Approximate values: calculated results with some random noise added.

Within the approximate r2SCAN+rVV10 approximation, the work of separation for the MgPd(110) (Pm-3m)/GaGeTe(0001) (R-3m) interface (remark: this method failed a lab check: work of separation) takes the value about 0.21 J/m².
Based on approximate r2SCAN+rVV10, the work of separation for Pt(111) deposited on W-terminated WC(0001) (remark: this method failed its lab check) is estimated at 5.91 J/m².
The approximate r2SCAN+rVV10 number for the work of separation of the WN(0001) (P-6m2)/Ag(111) (Fm-3m) interface is about 3.48 J/m².
For the C(110) (Fd-3m)/La<sub>2</sub>SiO<sub>5</sub>(100) (P2<sub>1</sub>/c) interface, the work of separation at the approximate r2SCAN+rVV10 level of theory is about 1.45 J/m².
We report the approximate r2SCAN+rVV10 work of separation for Ni(001) deposited on rutile-structured TiO<sub>2</sub>(100) (remark: this method failed a lab check: a work of adhesion's change between two substrates) as about 1.7 J/m².
[approximate r2SCAN+rVV10] The work of separation for Cr(110) on NaTaO3(120) (orthorhombic perovskite structure) (remark: this method failed a lab check: a work of adhesion's change between two substrates) is 1.80 J/m².
For the CaCd<sub>2</sub>Sb<sub>2</sub>(0001) (P-3m1)/SiB<sub>3</sub>(110) (Imma) interface, we find the approximate r2SCAN+rVV10 work of separation to be about 1.6 J/m².
Note that the approximate r2SCAN+rVV10 work of separation for the Pt(110) (Fm-3m)/VFeSb(110) (F-43m) interface (remark: this method failed a lab check: work of separation) is 4.37 J/m².
In the case of the Ba<sub>3</sub>MgNb<sub>2</sub>O<sub>9</sub>(01-11) (P-3m1)/GeO<sub>2</sub>(100) (P4<sub>2</sub>/mnm) interface, the work of separation from approximate r2SCAN+rVV10 is 1.38 J/m².
